# A fitted model's guesses for possibly hypothetical materials (not first-principles results)

We ran ML-r²SCAN on the (010) surface of CaBa₃GeP₂N₂ (space group Fmm2) and found that its ionization potential is 2.24 eV.
We ran ML-r²SCAN on the (100) surface of ZnMgI₄ (space group I4₁cd) and found that its ionization potential is 6.49 eV.